Surrogate-model predictions

surrogate r²SCAN+rVV10 predicts that hexagonal perovskite Ba₅Ta₄O₁₅(0001) on top of rhombohedral RbHoO₂(0001) has a work of separation of 0.65 J/m². surrogate r²SCAN+rVV10 predicts that α-Cr₂O₃(101̄1) on top of rock-salt TbN(100) has a work of separation of 2.06 J/m².